A fitted model's guesses for real and hypothetical materials (not first-principles results)

## Mg4PdO6 (R-3c)
ML-HSE results
high-frequency dielectric constant ε∞: 4.13

## tetragonal LiCaSbSiO₆ (P4₂/n)
ML-r²SCAN results
high-frequency dielectric constant ε∞: 3.38